Co2Nd2Sn (P4/mbm)
functional: ML-r²SCAN
speed of longitudinal sound waves: 3.86 km/s

Si4Ni2Ag2Sn11Ir6 (P-62m)
functional: ML-r²SCAN
speed of longitudinal sound waves: 4.34 km/s

SrGaAlS4 (P4/nbm)
functional: ML-r²SCAN
speed of longitudinal sound waves: 4.85 km/s

SrLaMg6Au6 (Pnma)
functional: ML-r²SCAN
speed of longitudinal sound waves: 3.42 km/s

Ta10Ge6Ti (P-31m)
functional: ML-r²SCAN
speed of longitudinal sound waves: 5.06 km/s

Al5Hf5Mg2Ni3 (I4/mmm)
functional: ML-r²SCAN
speed of longitudinal sound waves: 4.97 km/s

Al4CaMgSe12Te2 (P4/mmm)
functional: ML-r²SCAN
speed of longitudinal sound waves: 3.93 km/s

I16Ir3Ru3S (P63mc)
functional: ML-r2SCAN+rVV10
speed of longitudinal sound waves: 2.56 km/s

Cl27La3PbTl16 (P-1)
functional: ML-r2SCAN+rVV10
speed of longitudinal sound waves: 2.35 km/s

LaTaCoO6 (P-31c)
functional: ML-r²SCAN
speed of longitudinal sound waves: 5.76 km/s

Ag2La6Pd (Amm2)
functional: ML-r²SCAN
speed of longitudinal sound waves: 2.81 km/s

In5MgS2 (Pbam)
functional: ML-r²SCAN
speed of longitudinal sound waves: 3.23 km/s

BeO2Zn (I-42d)
functional: ML-r²SCAN
speed of longitudinal sound waves: 7.88 km/s

B6Ni20W3 (Fm-3m)
functional: ML-r²SCAN
speed of longitudinal sound waves: 6.35 km/s

CeMg2Na3O6 (C2/m)
functional: ML-r²SCAN
speed of longitudinal sound waves: 6.35 km/s

Pd5Rh5V6W4 (I4/mcm)
functional: ML-r²SCAN
speed of longitudinal sound waves: 5.51 km/s

NiO5SiSr2 (C2/m)
functional: ML-r2SCAN+U
speed of longitudinal sound waves: 5.94 km/s

Bi2NiY3Zn3 (P-62m)
functional: ML-r²SCAN
speed of longitudinal sound waves: 4.00 km/s

Ca5In23IrSe6 (R-3m)
functional: ML-r²SCAN
speed of longitudinal sound waves: 3.30 km/s

In2Te6YZr2 (C2/m)
functional: ML-r2SCAN+rVV10
speed of longitudinal sound waves: 3.16 km/s

In2LuNi (Cmcm)
functional: ML-r²SCAN
speed of longitudinal sound waves: 4.01 km/s

LaS4Y3 (Cmmm)
functional: ML-r²SCAN
speed of longitudinal sound waves: 5.60 km/s

Al3In7Hg6Te6O15 (P63mc)
functional: ML-r2SCAN+rVV10
speed of longitudinal sound waves: 3.90 km/s

double perovskite InO6SbSr2
functional: ML-r²SCAN
speed of longitudinal sound waves: 6.34 km/s

Ca2Cu7Hf9N (Cmmm)
functional: ML-r²SCAN
speed of longitudinal sound waves: 4.07 km/s

AuGeY (P63/mmc)
functional: ML-r²SCAN
speed of longitudinal sound waves: 4.11 km/s

AsMgMnO12V3 (Cc)
functional: ML-r2SCAN+U
speed of longitudinal sound waves: 6.60 km/s

CrGaMn2O6 (I-4)
functional: ML-r2SCAN+U
speed of longitudinal sound waves: 7.43 km/s

Ag2Hf2InPtRh2 (P-4m2)
functional: ML-r²SCAN
speed of longitudinal sound waves: 4.07 km/s

BaMn4Al3Ag (Pmmm)
functional: ML-r2SCAN+rVV10
speed of longitudinal sound waves: 4.68 km/s

MgMn2SrZn2 (P4mm)
functional: ML-r²SCAN
speed of longitudinal sound waves: 4.14 km/s

Cs2F6GaNa (P-3m1)
functional: ML-r²SCAN
speed of longitudinal sound waves: 3.31 km/s